Estimates, from a fitted model

For each compound: ML-estimated bandgap [eV]; ML-estimated melting point [kelvins]
PtO3 | 1.46 1000
LiCs2AsBr6 | 2.66 710
Mg6Te26Ge11Bi4 | 0.65 870
Cs2ZnSn3S8 | 2.77 1000
In3AgBr10 | 2.95 530
V2MnTi6La4O24 | 2.28 1700
NiO0.94F0.06 | 3.84 2100
GaSb0.1As0.9 | 1.13 1300
MnSiAsP | 1.23 1300
Al4CdSb4Te | 1.70 1200
Bi2ZnS4 | 1.37 1000
Sr0.9Ca0.1O | 5.64 2500
TlI0.9Cl0.1 | 2.64 680
CdNd2Se4 | 1.81 1600
C0.3P2.7N5 (C2/c) | 4.87 1200
La2.4Nd0.6InGe0.5S7 | 2.28 1500
Gd0.1Fe0.9SbO4 | 2.52 1600
AgZnAsS3 (C2/c, no. 15) | 2.12 900
TiTlCu3Te4 | 1.03 1000
RbRhS0.06Se1.94 | 1.14 1200
AgMgCeS3 (Pnma, no. 62) | 2.16 1500
CuH5C2S0.1ClO3.9 (P21/c, no. 14) | 3.16 490
CuIn0.99La0.01Se2 (I-42d, no. 122) | 1.02 1200
Co4BiH3O9 | 1.37 1200